Formula	Space group	System	Method	Remark	Result
KLaSn	P63/mmc	-	ML-r²SCAN	-	bulk modulus K 29.0 GPa
CaRhSeO6	P-3	-	ML-r²SCAN	-	electron effective mass 11.6 mₑ
double-layer PtI2	-	-	ML-r2SCAN+rVV10	this method failed a lab check	work of adhesion (W_ad) 0.313 J/m2
As4Ba3CuLa	Cm	potassium-for-barium substitution	ML-HSE06	further charges may be stable	(0/+) donor level above the valence band 0.05 eV